Rough figures, taken from calculations and perturbed at random

Q: What does approximate DFT-HSE06 give for migration of the hydrogen interstitial in cubic GaAs in F-43m (zinc-blende, +1 charge state)?
A: The migration barrier for 3D diffusion is 0.73 eV.

Q: What does approximate DFT-HSE06 give for Si migration by the interstitial mechanism in ZrO2 in P21/c (monoclinic, charge +4)?
A: The migration energy for two-dimensional diffusion in the (1 0 0) plane is 2.03 eV.